Machine-learning estimates, not calculations

Pm-3m LuPd(110) on I4/mcm Ta2Si(112) was studied in ML-predicted r2SCAN+rVV10, where its work of separation equals 3.34 J/m².